{"compound": "InTl₂SbCl₆", "space_group": "Fm-3m, cubic", "system": "(1 1 1) slab", "method": "ML-r²SCAN+rVV10", "ionization energy [eV]": 5.51}
{"compound": "InKO₂", "space_group": "R-3m, rhombohedral", "system": "(01-18) slab", "method": "ML-r²SCAN+rVV10", "ionization energy [eV]": 4.35}